Q: What does ML-DFT (r2SCAN) give for the LuNb/a-Al2O3 interface (remark: a learned potential made the glass; this method failed a lab check)?
A: The effective gate work function φm,eff is 3.41 eV.

Task: estimate the ML-DFT (r2SCAN) result for the largely disordered NiSr/a-HfO2 interface, interfacial oxygen 7 nm⁻² (remark: a learned potential made the glass; this method failed a lab check).
Answer: effective gate work function φm,eff 3.47 eV

Q: What does ML-DFT (r2SCAN) give for crystalline TaTiN2 on amorphous HfSiO4 (remark: a learned potential made the glass; this method failed a lab check)?
A: The effective gate work function φm,eff is 5.00 eV.

Q: What does ML-DFT (r2SCAN) give for the LaZr/a-Al2O3 interface (remark: a learned potential made the glass; this method failed a lab check)?
A: The effective gate work function φm,eff is 3.43 eV.

Task: estimate the ML-DFT (r2SCAN) result for the crystalline NbRe/a-Al2O3 interface, interfacial oxygen 4.5 nm⁻² (remark: a learned potential made the glass; this method failed a lab check).
Answer: effective gate work function φm,eff 4.38 eV

Q: What does ML-DFT (r2SCAN) give for Zr3Ga on amorphous SiO2 (remark: a learned potential made the glass; this method failed a lab check)?
A: The effective gate work function φm,eff is 3.80 eV.

Q: What does ML-DFT (r2SCAN) give for AlPt on amorphous Al2O3 with 7 O/nm² between them (remark: a learned potential made the glass; this method failed a lab check)?
A: The effective gate work function φm,eff is 4.89 eV.

Q: What does ML-DFT (r2SCAN) give for the SnPd/a-SiO2 interface (remark: a learned potential made the glass; this method failed a lab check)?
A: The effective gate work function φm,eff is 4.30 eV.

Task: estimate the ML-DFT (r2SCAN) result for Hf3Sb on amorphous HfO2 with 4.5 O/nm² between them (remark: a learned potential made the glass; this method failed a lab check).
Answer: effective gate work function φm,eff 3.53 eV

Task: estimate the ML-DFT (r2SCAN) result for Rh3Cr on amorphous ZrO2 (remark: a learned potential made the glass; this method failed a lab check).
Answer: effective gate work function φm,eff 4.56 eV

Q: What does ML-DFT (r2SCAN) give for the crystalline In3MnN4/a-Al2O3 interface (remark: a learned potential made the glass; this method failed a lab check)?
A: The effective gate work function φm,eff is 4.14 eV.

Task: estimate the ML-DFT (r2SCAN) result for W3La on amorphous ZrO2 (remark: a learned potential made the glass; this method failed a lab check).
Answer: effective gate work function φm,eff 3.57 eV

Q: What does ML-DFT (r2SCAN) give for largely disordered BaTa on amorphous HfSiO4 with 4.5 O/nm² between them (remark: a learned potential made the glass; this method failed a lab check)?
A: The effective gate work function φm,eff is 3.45 eV.

Q: What does ML-DFT (r2SCAN) give for largely disordered AlIr on amorphous HfO2 with 2 O/nm² between them (remark: a learned potential made the glass; this method failed a lab check)?
A: The effective gate work function φm,eff is 4.35 eV.

Q: What does ML-DFT (r2SCAN) give for the Y3Ti/a-SiO2 interface (remark: a learned potential made the glass; this method failed a lab check)?
A: The effective gate work function φm,eff is 3.21 eV.

Q: What does ML-DFT (r2SCAN) give for the crystalline Pd/a-Al2O3 interface (remark: a learned potential made the glass; this method failed a lab check)?
A: The effective gate work function φm,eff is 5.33 eV.

Q: What does ML-DFT (r2SCAN) give for crystalline Ni3Bi on amorphous ZrO2 (remark: a learned potential made the glass; this method failed a lab check)?
A: The effective gate work function φm,eff is 4.25 eV.

Q: What does ML-DFT (r2SCAN) give for the largely disordered Pb3Zr/a-ZrO2 interface (remark: a learned potential made the glass; this method failed a lab check)?
A: The effective gate work function φm,eff is 3.77 eV.

Q: What does ML-DFT (r2SCAN) give for the HfTi/a-Al2O3 interface, interfacial oxygen 2 nm⁻² (remark: a learned potential made the glass; this method failed a lab check)?
A: The effective gate work function φm,eff is 3.65 eV.

Task: estimate the ML-DFT (r2SCAN) result for crystalline Mo3ZrN4 on amorphous ZrO2 with 4.5 O/nm² between them (remark: a learned potential made the glass; this method failed a lab check).
Answer: effective gate work function φm,eff 4.72 eV

Task: estimate the ML-DFT (r2SCAN) result for the crystalline MoTaN2/a-HfO2 interface (remark: a learned potential made the glass; this method failed a lab check).
Answer: effective gate work function φm,eff 4.55 eV

Task: estimate the ML-DFT (r2SCAN) result for the largely disordered ScCu/a-ZrO2 interface, interfacial oxygen 7 nm⁻² (remark: a learned potential made the glass; this method failed a lab check).
Answer: effective gate work function φm,eff 3.53 eV

Q: What does ML-DFT (r2SCAN) give for crystalline Ag3Ni on amorphous SiO2 (remark: a learned potential made the glass; this method failed a lab check)?
A: The effective gate work function φm,eff is 4.26 eV.

Task: estimate the ML-DFT (r2SCAN) result for the Al3Ta/a-Al2O3 interface (remark: a learned potential made the glass; this method failed a lab check).
Answer: effective gate work function φm,eff 3.71 eV